Machine-learning estimates, not calculations

Formula, Functional, Remark, Result
tetragonal TiAl₃(001) on top of monoclinic As₂Te₃(001), ML-r2SCAN+rVV10, this method failed a lab check: work of separation, work of separation (WoS) 2.19 J/m2
K(110)/Mo₂N(100) (anti-anatase type), ML-r2SCAN+rVV10, "this method has passed no lab check, and failed one on pairs that react", interfacial cleavage energy 0.92 J/m2
P4/mmm FePt(001) on Pnma SnS(100), ML-r2SCAN+rVV10, this method failed a lab check: work of separation, work of separation (WoS) 2.38 J/m2
cubic NdPt₂(100) on top of tetragonal SrO₂(001), ML-r2SCAN+rVV10, this method failed a lab check: work of separation, work of separation (WoS) 1.94 J/m2
I4/mcm Hf2Ge(211) on P4/mmm MnPt(110), ML-r2SCAN+rVV10, -, work of separation (WoS) 3.75 J/m2
cubic YNi₂(100) on top of hexagonal YCu₅(101̄0), ML-r2SCAN+rVV10, -, work of separation (WoS) 2.97 J/m2
monoclinic NbTe₂(201̄) on top of trigonal SrZn₂P₂(0001), ML-r2SCAN+rVV10, this method failed a lab check: work of separation, work of separation (WoS) 0.43 J/m2
rhombohedral Sb(0001) on top of rhombohedral Ge₄As₂Te₇(0001), ML-r2SCAN+rVV10, this method failed a lab check: work of separation, work of separation (WoS) 0.38 J/m2
Pnma HfSi(001) on Pnma ZrGe(010), ML-r2SCAN+rVV10, -, work of separation (WoS) 2.62 J/m2
orthorhombic Zr₃AlN(001) on top of 4H SiC(101̄0), ML-r2SCAN+rVV10, this method failed a lab check: work of separation, work of separation (WoS) 3.55 J/m2
hexagonal Ti₃Se₄(101̄0) on top of hexagonal Nb₃Se₄(101̄0), ML-r2SCAN+rVV10, -, work of separation (WoS) 2.05 J/m2
Li(110)/RuSi(110) (caesium chloride type), ML-r2SCAN+rVV10, "this method has passed no lab check, and failed one on pairs that react", interfacial cleavage energy 2.11 J/m2
cubic PtAl(110) on top of rhombohedral PtCoO₂(011̄2), ML-r2SCAN+rVV10, -, work of separation (WoS) 2.31 J/m2
cubic Rh(110) on top of monoclinic Hf₂Te(001), ML-r2SCAN+rVV10, -, work of separation (WoS) 3.21 J/m2
Pt(111)/MgWO₄(1̄11) (wolframite type), ML-r2SCAN+rVV10, this method failed a lab check: a work of adhesion's change between two substrates, interfacial cleavage energy 0.9 J/m2
cubic CoGa(111) on top of triclinic Bi₄O₇(010), ML-r2SCAN+rVV10, this method failed a lab check: work of separation, work of separation (WoS) 1.71 J/m2